At the ML-r²SCAN level, Sr$_3$LaDyZn$_4$Au (I$\bar{4}$2m) shows a rms Fermi velocity of 3.4 ×10⁵ m/s.
According to ML-r²SCAN, Zr$_3$BAu$_2$Zn$_3$ (P$\bar{6}$2m) has a cohesive energy of 4.4 eV/atom.
According to ML-r²SCAN, Sr$_2$Al$_3$Ga$_4$Ge (P$\bar{4}$m2) has an absorption of a small sphere in water (400 to 700 nm) of 10 μm²/μm³.
According to ML-r²SCAN, ZrNiSb$_2$Pd (P$\bar{3}$m1) has a longitudinal sound speed of 4.4 km/s.